Please note that all values here are machine-learned estimates of the indicated method's results, not actual calculations or measurements. Some random noise has been added.

Modelling Cu(111) bonded to Y2O3(110) (bixbyite structure) with 1.1e15 Mg atoms per square centimetre in between (remark: not checked against measurements) with surrogate r2SCAN, one finds that the separation energy per unit area (after relaxation, impurity kept on the side that minimizes the energy) is 1.00 J/m2.
For bixbyite Sc2O3 with one Ti atom in an interstitial position sitting right next to the H_O substitutional defect (remark: all defects neutral), we find the surrogate HSE06 defect-pair binding energy to be about 1.18 eV.
As for a pair of adjacent defects in ZnS comprising one B atom in an interstitial position and Cl at an interstitial site, the association energy (energy released on pairing, with all species neutral) with surrogate HSE06 comes out at 3.8 eV.
As for substitutional P at an interface site in the CoSi/SiGe(110) stack (remark: an idealized interface), the energy of segregation (dopant at the optimal interface site minus dopant in the semiconductor) with surrogate r2SCAN comes out at -1.26 eV.
Entry for interstitial Zr at the interface of SrGe (relaxed from COD 2311053) on Si(110) (remark: an idealized interface): surrogate r2SCAN best-site segregation energy = -1.5 eV.
If surrogate r2SCAN is used for an interface holding an amount of Mg equivalent to 0.62 ML between AgMg(110) and fluorite-type CoSi2(111) (remark: not checked against measurements), the resulting relaxed interfacial work of separation is 1.7 J/m2.
Applied to the Ni(001)/RuO2(110) (rutile structure) interface with 11.5 atoms of Cl per square nanometre (remark: not checked against measurements), surrogate r2SCAN gives the interfacial work of separation as 0.36 J/m².
Using surrogate HSE06, we find that the defect-pair binding energy (all species neutral, positive for attraction) for one Au atom in an interstitial position as a nearest neighbour of a single Fe interstitial in germanium is 0.78 eV.
Surrogate r2SCAN+rVV10 puts the relaxed film-substrate work of separation for a film of Rh(001) on ThO2(111) (fluorite structure) with 6.5e14 atoms/cm² of Mn at the interface (remark: this method failed a lab check: a work of adhesion's change between two substrates) at 1.6 J/m2.
Checked the surrogate HSE06 defect-pair binding energy for β-Ga2O3 with interstitial B sitting right next to substitutional P on the Ga site (remark: all defects neutral) and got 0.15 eV.
Evaluating the work of separation for the RuAl(110)-on-orthorhombic perovskite-type YAlO3(100) interface carrying O at 0.58 monolayer coverage (remark: not checked against measurements) with surrogate r2SCAN gives about 1.3 J/m2.
The surrogate HSE06 result for the total binding energy (fully separated minus clustered, neutral charge states throughout) of a single SiN2V defect in Ge is 3.4 eV.
If you need the relaxed work of adhesion for Mo2C(111) (ζ-Fe2N structure) covered first with a sheet density of 7.1e14 C atoms per cm² and then with Li(110) (remark: this method has passed no lab check, and failed one on pairs that react), surrogate r2SCAN+rVV10 gives about 2.71 J/m².
We consider a single C atom replacing W directly beside Mo on the W sublattice in monolayer WSe2, for which the surrogate HSE06 binding energy (neutral pair relative to its separate neutral parts, positive if bound) is 0.9 eV.
